# Properties predicted by machine learning for real and hypothetical materials (not first-principles results)

ML-DFT (r2SCAN) run on V5Si4 (Pnma), (021) surface finished: vacuum work function = 4.45 eV
ML-DFT (r2SCAN) run on Ba3BC2N (Cmcm), (100) surface finished: vacuum work function = 2.04 eV
ML-DFT (r2SCAN) run on Fe6SiB2 (Immm, No. 71), (011) surface plane finished: vacuum work function = 4.57 eV
ML-DFT-PBEsol run on Sm4Pt3Te (I4/mmm, No. 139), (100) surface plane finished: vacuum work function = 3.40 eV